Formula & Theory & Remark & Electron barrier [eV] \\
\hline
interface between Ta₂C and c-BN(110) & ML-r²SCAN with HSE06 band edges & this method failed a lab check & 3.09 \\
interface between Zr₅Pb₃ and GaN(10-10) & ML-r²SCAN with HSE06 band edges & this method failed a lab check & 0.63 \\
interface between TiCr₂ and c-BN(110) & ML-r²SCAN with HSE06 band edges & this method failed a lab check & 3.14 \\
interface between Re₂P and SiGe(100) & ML-r²SCAN with HSE06 band edges & this method failed a lab check & 0.70 \\
interface between Ni₂Ga₃ and ZnS(001) & ML-r²SCAN with HSE06 band edges & this method failed a lab check & 1.39 \\
SrGe on β-Ga2O3(001) & ML-r²SCAN with HSE06 band edges & this method failed a lab check & -0.14 \\
HfPd3 on In2AsP(001) & ML-r²SCAN with HSE06 band edges & this method failed a lab check & 0.04 \\
interface between RuB₂ and N-terminated diamond(111) & ML-r²SCAN with HSE06 band edges & this method failed a lab check & 1.31 \\
interface between VAu₂ and ZnO(10-10) & ML-r²SCAN with HSE06 band edges & this method failed a lab check & -0.15 \\
Sc2Pt on GaN(0001) & ML-r²SCAN with HSE06 band edges & this method failed a lab check & 0.73 \\
interface between Yb₃Ge₅ and AlGaN₂(10-10) & ML-r²SCAN with HSE06 band edges & this method failed a lab check & 1.83 \\
interface between TiIr₃ and AlAs(001) & ML-r²SCAN with HSE06 band edges & this method failed a lab check & 0.87 \\
interface between Zr₅Te₄ and GaSb(110) & ML-r²SCAN with HSE06 band edges & this method failed a lab check & 0.44 \\
FeNi3 on c-BN(110) & ML-r²SCAN with HSE06 band edges & this method failed a lab check & 3.04 \\
interface between Hf₂Cu and AlGaAs₂(001) & ML-r²SCAN with HSE06 band edges & this method failed a lab check & 0.74 \\
interface between RuO₂ and AlN(10-10) & ML-r²SCAN with HSE06 band edges & this method failed a lab check & 3.65 \\